Surrogate-model predictions:

Calculations on Ir2 O7 Sn3 in P63/m with ML-DD-r2SCANH with spin-orbit coupling yield a predicted band gap of 2.02 eV.
Calculations on ordered Cs0.125K0.875Br in P-4 with ML-HSE yield a predicted band gap of 5.55 eV.
With ML-HSE, we obtain for ordered Cs0.25Rb1.75LiCoH6 in P-1 a predicted band gap of 3.88 eV.
Calculations on O4 Te1 Zn1 in F-43m with ML-HSE yield a predicted band gap of 4.08 eV.
With ML-HSE, we obtain for Mg1 Mn3 O4 in P-43m a predicted band gap of 2.20 eV.
Calculations on CsZnAgSe2 in Cmme with ML-HSE yield a predicted band gap of 2.81 eV.
With ML-HSE, we obtain for MoKGe2 in P212121 a predicted band gap of 0.15 eV.
With ML-HSE, we obtain for Fr1 Te2 Y1 in P63/mmc a predicted band gap of 1.95 eV.
Calculations on double perovskite Ca2ScTaO6 with ML-HSE yield a predicted band gap of 5.50 eV.
Calculations on As2 Na1 S6 Tb1 in P-1 with an ML model of an optimally tuned hybrid (remark: 4f levels left out) yield a predicted band gap of 3.27 eV.
Calculations on Rb2 Se1 Te2 V1 in P1 with ML-HSE06+D3 yield a predicted band gap of 1.69 eV.
Calculations on Na2Al8Ge3O19 in P-1 with ML-HSE yield a predicted band gap of 5.78 eV.